Within ML-r²SCAN+rVV10, Pnma Ca3SiO(110) covered by R-3 MgPSe3(0001), fit 2 (remark: this method failed a lab check) is found to have a work of interfacial separation of 1.0 J/m2.

Fm-3m TaC(100) covered by Pm-3m CsCl(110) was studied in ML-r²SCAN+rVV10 (remark: this method failed a lab check), where its work of interfacial separation equals 0.4 J/m2.

Within ML-r²SCAN+rVV10, Pmn21 Cu2MgSiSe4(110) covered by Pnnm InS(010) (remark: this method failed a lab check) is found to have a work of interfacial separation of 0.5 J/m2.

Within ML-r²SCAN+rVV10, R-3c NdAlO3(0001) covered by Im-3m K(100), fit 4 (remark: this method failed a lab check) is found to have a work of interfacial separation of 0.6 J/m2.

Within ML-r²SCAN+rVV10, Cmcm OsAl6(111) covered by P42/mnm TaO2(100), fit 2 (remark: this method failed a lab check) is found to have a work of interfacial separation of 1.6 J/m2.

R32 Ni3S2(10-11) on P-4m2 CdZnTe2(100) [zincblende (110)] was studied in ML-r²SCAN+rVV10 (remark: this method failed a lab check), where its work of interfacial separation equals 0.5 J/m2.

P4mm BaTiO3(100) covered by I-42m Cu2CdGeTe4(001) was studied in ML-r²SCAN+rVV10 (remark: this method failed a lab check), where its work of interfacial separation equals 0.6 J/m2.

Within ML-r²SCAN+rVV10, Pmc21 AlInN2(100) [wurtzite (11-20)] covered by Fm-3m K2SiF6(111) (remark: this method failed a lab check) is found to have a work of interfacial separation of 0.4 J/m2.

Within ML-r²SCAN+rVV10, F-43m LuNiSb(100) covered by P63/mmc WSe2(0001) (remark: this method failed a lab check) is found to have a work of interfacial separation of 0.8 J/m2.

Cmcm Ta3N5(001) on I-42m Cu2HgSiTe4(001) was studied in ML-r²SCAN+rVV10 (remark: this method failed a lab check), where its work of interfacial separation equals 0.9 J/m2.

Within ML-r²SCAN+rVV10, R-3m YOF(0001) covered by Fm-3m MgO(100) (remark: this method failed a lab check) is found to have a work of interfacial separation of 0.5 J/m2.

Within ML-r²SCAN+rVV10, Pm-3m HfRu(100) on F-43m YPtSb(110), fit 2 (remark: this method failed a lab check) is found to have a work of interfacial separation of 3.0 J/m2.

Within ML-r²SCAN+rVV10, P21/m ZrSe3(001) covered by P-6m2 WC(10-10) (remark: this method failed a lab check) is found to have a work of interfacial separation of 0.4 J/m2.

Within ML-r²SCAN+rVV10, C2/m Ni3Sn4(20-1) on Fm-3m K2PtCl6(100) (remark: this method failed a lab check) is found to have a work of interfacial separation of 0.3 J/m2.

Fm-3m LaS(100) on F-43m GaAs(110) was studied in ML-r²SCAN+rVV10 (remark: this method failed a lab check), where its work of interfacial separation equals 1.1 J/m2.

F-43m ZnS(110) on I-42d AgInTe2(110) was studied in ML-r²SCAN+rVV10 (remark: this method failed a lab check), where its work of interfacial separation equals 0.3 J/m2.

P63/mmc MnAs(10-10) on R-3m Th3N4(0001) was studied in ML-r²SCAN+rVV10 (remark: this method failed a lab check), where its work of interfacial separation equals 1.0 J/m2.

Fd-3m Si(100) covered by Immm CsS(011), fit 2 was studied in ML-r²SCAN+rVV10 (remark: this method failed a lab check), where its work of interfacial separation equals 0.7 J/m2.

Cmcm YGe(010) covered by P63mc GaN(10-10) was studied in ML-r²SCAN+rVV10 (remark: this method failed a lab check), where its work of interfacial separation equals 2.2 J/m2.

R-3c NdAlO3(01-12) covered by Pbam Y4C5(110) was studied in ML-r²SCAN+rVV10 (remark: this method failed a lab check), where its work of interfacial separation equals 1.9 J/m2.

Pnma LaYO3(100) covered by Im-3m Ta(100), fit 2 was studied in ML-r²SCAN+rVV10 (remark: this method failed a lab check), where its work of interfacial separation equals 2.0 J/m2.

Within ML-r²SCAN+rVV10, I4/mmm La2O2Te(101) on Pnma SrHfO3(010) (remark: this method failed a lab check) is found to have a work of interfacial separation of 1.8 J/m2.

Within ML-r²SCAN+rVV10, R-3m RbDyO2(0001) covered by R3c BaB2O4(11-20) (remark: this method failed a lab check) is found to have a work of interfacial separation of 0.8 J/m2.

R-3m CuInO2(11-20) covered by Fm-3m ZrO2(111) was studied in ML-r²SCAN+rVV10 (remark: this method failed a lab check), where its work of interfacial separation equals 1.3 J/m2.

Pm-3m ZrRh3(110) on P4/mbm Mo3B2(100) was studied in ML-r²SCAN+rVV10 (remark: this method failed a lab check), where its work of interfacial separation equals 5.6 J/m2.

Within ML-r²SCAN+rVV10, Fd-3m YRh2(110) on I4/m Ti5Te4(110) (remark: this method failed a lab check) is found to have a work of interfacial separation of 2.1 J/m2.

Within ML-r²SCAN+rVV10, Pm-3m ScPd3(111) on I41/amd ZrSiO4(100) (remark: this method failed a lab check) is found to have a work of interfacial separation of 1.4 J/m2.

Im-3m W(110) covered by P4/mmm SrNb4O6(001) was studied in ML-r²SCAN+rVV10 (remark: this method failed a lab check), where its work of interfacial separation equals 2.0 J/m2.

P-1 HfZrO4(101) [baddeleyite (-101)] covered by P6/mmm YCo5(0001) was studied in ML-r²SCAN+rVV10 (remark: this method failed a lab check), where its work of interfacial separation equals 2.0 J/m2.

Im-3m Mo(100) on Cmc21 SrBi2Ta2O9(100) was studied in ML-r²SCAN+rVV10 (remark: this method failed a lab check), where its work of interfacial separation equals 3.3 J/m2.

Within ML-r²SCAN+rVV10, Fm-3m LiI(110) covered by P63/m Ba4Ta2O9(0001) (remark: this method failed a lab check) is found to have a work of interfacial separation of 0.6 J/m2.

Within ML-r²SCAN+rVV10, P41212 SiO2(101) covered by Pm-3m ScF3(110) (remark: this method failed a lab check) is found to have a work of interfacial separation of 2.2 J/m2.